Estimates, from a fitted model

ML-estimated volume per atom [Å³]:
B4AlH3O9 = 9.14
P6/mmm YI2 = 35.4
Cs5Li3O = 56.2
Gd2Cr2O9 = 14.21
Cs0.8Rb0.2GaS2 = 29.3
Ti6SiBr6O11 = 17.84
TbTiVO6 = 12.49
NiCa2HC3 = 13.63